- monolayer HfSe2 on Ti(0001): ML-r2SCAN+rVV10 unrelaxed work of separation 2.32 J/m²
- VN(100) contact to monolayer GaS: ML-r2SCAN+rVV10 unrelaxed work of separation 0.49 J/m²
- Au(111) contact to monolayer WSSe (S side down): ML-r2SCAN+rVV10 unrelaxed work of separation 0.59 J/m²
- Ir(111) contact to monolayer GeS: ML-r2SCAN+rVV10 unrelaxed work of separation 2.16 J/m²